Neural-network predictions

When Zr6NiBi2 [Pnma] is calculated with ML-DFT-r2SCAN, the interband ε2 (1 eV) is 31.7.
We ran ML-DFT-r2SCAN on Nd2IrAgC [P4/mmm] and found that its interband ε2 (1 eV) is 22.4.
When GaInIrSr [R3m] is calculated with ML-DFT-r2SCAN, the interband ε2 (1 eV) is 27.9.
When TiPtCo2Ir2Ga2 [P-4m2] is calculated with ML-DFT-r2SCAN, the interband ε2 (1 eV) is 21.0.
When CuPt₃Y₄ [Pm] is calculated with ML-DFT-r2SCAN, the interband ε2 (1 eV) is 36.6.
We ran ML-DFT-r2SCAN on ordered Zr₀.₈Hf₀.₂Pt [P4/mmm] and found that its interband ε2 (1 eV) is 24.0.
When CdMnS₁₂Ta₄ [P-3] is calculated with ML-r²SCAN+rVV10, the interband ε2 (1 eV) is 4.39.
We ran ML-DFT-r2SCAN on B₃Pd₂Sr₃ [Cmcm] and found that its interband ε2 (1 eV) is 17.8.
When Pt₂Tb₂Zn [P4/mbm] is calculated with ML-DFT-r2SCAN, the interband ε2 (1 eV) is 41.2.
When AlGe₂PtSr [P-6m2] is calculated with ML-DFT-r2SCAN, the interband ε2 (1 eV) is 27.8.
When BaCoCrP₂ [P3m1] is calculated with ML-DFT-r2SCAN, the interband ε2 (1 eV) is 15.3.
When PdPt₂Ta [I4/mmm] is calculated with ML-DFT-r2SCAN, the interband ε2 (1 eV) is 12.9.
When Ga₃Sr₂Zn₆ [P-62m] is calculated with ML-DFT-r2SCAN, the interband ε2 (1 eV) is 38.3.
We ran ML-DFT-r2SCAN on In₈Mg₃MoPd₂Pt₂Sr₄ [R-3m] and found that its interband ε2 (1 eV) is 33.1.
We ran ML-DFT-r2SCAN on AgHgSb [C2/m] and found that its interband ε2 (1 eV) is 19.9.
When Ca₂GeV₇ [P-4m2] is calculated with ML-DFT-r2SCAN, the interband ε2 (1 eV) is 35.9.
When HfMg₂Pd₅Sc₂ [P31m] is calculated with ML-DFT-r2SCAN, the interband ε2 (1 eV) is 25.5.
When Sn3Rh2GeIn3 [P-3] is calculated with ML-DFT-r2SCAN, the interband ε2 (1 eV) is 52.3.
We ran ML-DFT-r2SCAN on CaCu2Sn [Pmma] and found that its interband ε2 (1 eV) is 30.2.
When Ir₆PdSr [P4/mmm] is calculated with ML-DFT-r2SCAN, the interband ε2 (1 eV) is 59.
We ran ML-DFT-r2SCAN on HfLaMoZn [P4mm] and found that its interband ε2 (1 eV) is 35.2.
We ran ML-DFT-r2SCAN on GaNb₂Zr [Cmcm] and found that its interband ε2 (1 eV) is 42.0.
When Ga₂Pt₃ [I4/mmm] is calculated with ML-DFT-r2SCAN, the interband ε2 (1 eV) is 18.2.
We ran ML-DFT-r2SCAN on AgIrMg₄Sr₂ [Amm2] and found that its interband ε2 (1 eV) is 30.3.
We ran ML-DFT-r2SCAN on Al₉Au₁₄La₄Zn [P3m1] and found that its interband ε2 (1 eV) is 37.2.
When LaZr2Pt8 [Fmmm] is calculated with ML-DFT-r2SCAN, the interband ε2 (1 eV) is 35.9.
When LaSi₂SrZn₆ [I4mm] is calculated with ML-DFT-r2SCAN, the interband ε2 (1 eV) is 27.3.
When Pt₃Rh₃Si₁₂Sr₂ [Cmcm] is calculated with ML-DFT-r2SCAN, the interband ε2 (1 eV) is 20.8.
We ran ML-DFT-r2SCAN on Cu₁₁RhY [C2/m] and found that its interband ε2 (1 eV) is 44.6.
We ran ML-DFT-r2SCAN on CaSn₇ [Fm-3m] and found that its interband ε2 (1 eV) is 100.
When MoPdTh [P-62m] is calculated with ML-DFT-r2SCAN, the interband ε2 (1 eV) is 49.6.
When Ag₂AuMg₆Ni₃Sc₂ [R3] is calculated with ML-DFT-r2SCAN, the interband ε2 (1 eV) is 31.0.